WMgAl₂ (P4mm) | ML-r2SCAN | lowest plasmon 18.0 eV
Li3Eu3Te2O12 (Ia-3d) | ML-r2SCAN | elastic constant (C12) 79 GPa
Na₄ZnN₃H₃ (Imm2) | ML-r2SCAN shifted to the HSE06 gap | refractive index at 589 nm 1.95
antimony telluride iodide (Pnma) | ML-r2SCAN+rVV10 | cohesive energy 2.50 eV/atom
C₁₃H₁₀BF₂N₃ (Cc) | ML-r2SCAN+rVV10 | highest phonon frequency 3246 cm-1
Sr₂YInS₅ (Cmc2₁) | ML-r2SCAN+rVV10 and r2SCAN | hole polaron mass 1.95 m_e
Rb2SrSnBr6 (Fm-3m) | ML-r2SCAN with spin–orbit coupling | conduction spin splitting coefficient α 0.0000 eV Å
Ti₄RhV₃ (P4/mmm) | ML-r2SCAN | least unscreened plasma energy over polarisations 2.30 eV
Y₂CoSnO₆ (C2/m) | ML-r2SCAN+U shifted to the HSE06 gap | direct absorption at 589 nm 0.0 per μm
SrTiN2 (P4/nmm), at 300 K | ML-r2SCAN | tunnelling percent of conductivity 2.2
(NO₂)ClO₄ (C2/c) | ML-r2SCAN+rVV10 | predicted least direct gap slope with log volume -1.08 eV